Ba$_3$O$_9$Sc$_4$ (R$\bar{3}$m), K substitutional on Ba by ML-r2SCAN with HSE06 band edges (remark: further charges may be stable) => (0/-) CTL above the VBM 0.56 eV